To the reader: each result here is what a machine-learned model estimates the named functional would give, not a calculation or measurement. Some random noise has been added.

The estimated HSE06 prediction for the complex binding energy (sum of the two neutral formation energies minus that of the neutral pair) of a single Y atom replacing Si as a nearest neighbour of Mg at a site normally held by Si in SiGe, ordered as zinc blende (the real alloy is random) is about 0.6 eV.
In the estimated HSE06 description of the complex formed when the N interstitial joins the CV complex in Si (remark: all defects neutral), the interstitial trapping energy is 4.5 eV.
The pair binding strength (energy by which the neutral pair lies below its separate neutral constituents) obtained with estimated HSE06 for SiGe containing a single Pd atom replacing Ge and an extra Ru atom between lattice sites as nearest neighbours is about 1.55 eV.
As for the 1NN complex of substitutional Al with B substituting for Si in silicon (remark: all defects neutral), the binding energy with estimated HSE06 comes out at about 0.31 eV.
The estimated HSE06 functional places the binding energy (cost of moving the two defects far apart, all species neutral) for a single Mn interstitial paired with an interstitial Ta atom at nearest-neighbour distance in SiGe (F-43m) at about 0.8 eV.
Property: incremental binding energy (separate cluster and interstitial minus the combined complex, all neutral); system: silicon containing one Nb atom in an interstitial position attached to the vacancy-centred Zn2V cluster; estimated HSE06 value: 2.0 eV.
The estimated HSE06 result for the interstitial-to-cluster binding energy of the Au interstitial held at the vacancy-centred Sb4V cluster in Si (Fd-3m) (remark: all defects neutral) is 2.35 eV.
Our estimated HSE06 estimate of the pair stabilization energy (energy saved by combining two neutral defects into a neutral complex) for the nearest-neighbour pair of Ni substituting for Si and a single Au interstitial in SiGe, ordered as zinc blende (the real alloy is random) is about 1.4 eV.
We consider interstitial Cu next to a single Zr atom replacing Ge in SiGe, ordered as zinc blende (the real alloy is random), for which the estimated HSE06 pair dissociation energy (energy needed to split the neutral pair into isolated neutral defects) is 1.0 eV.
Estimated HSE06 puts the binding energy (cost of moving the two defects far apart, all species neutral) for an extra Ni atom between lattice sites adjacent to one Fe atom in place of a host Ge atom in SiGe at 1.5 eV.
